Crystal  Space group  Method  Static relative permittivity
Ba3Nb2Al2CuO12  P63/mmc  ML-r²SCAN, with PBEsol+U's ε∞  33.5